Np2RhSe4 (Cm) by ML-HSE06 -> predicted band gap 0.00 eV
C5H9SnClN2S3 (P-1) by ML-r2SCAN+rVV10 -> mean electron effective mass 2.8 electron masses
Cd5Cr2O11Ru (Pmc21) by ML-HSE06 -> electronic permittivity 5.97
CH4AgN3 (P21/c), at T = 300 K by ML-r2SCAN+rVV10 -> isotopically pure lattice thermal conductivity 1.97 W/(m K)